{"compound": "InBr₂Cl", "space_group": "C2, no. 5", "method": "ML-r2SCAN+rVV10", "hole mass [m0]": 2.07}
{"compound": "C13H17BrO5S", "space_group": "P21", "method": "ML-r2SCAN+rVV10", "hole mass [m0]": 10.5}
{"compound": "NaZnAs", "space_group": "P4/nmm, no. 129", "method": "ML-r2SCAN", "hole mass [m0]": 0.47}
{"compound": "MgCu7Ni4F24", "space_group": "P-1", "method": "ML-r2SCAN+U", "hole mass [m0]": 16.8}